formula & space group & method & work function Φ [eV] \\
\hline
(0001)-oriented Ba₉In₃N₂ surface & P3̄m1 & ML-DFT (r2SCAN) & 2.8 \\